Formula	Symmetry	Method	Elastic stiffness constant C44 [GPa]
Ti3Co2Ir	P4/mmm	ML-DFT (r2SCAN)	93.7
ZnCo₃Tb₃	Cmcm, no. 63	ML-DFT (r2SCAN)	23.9
Zn₂SrF₆	P3̄1m, no. 162	ML-DFT (r2SCAN)	37.6
SnInZnF₆	P312, no. 149	ML-r²SCAN+U	12.5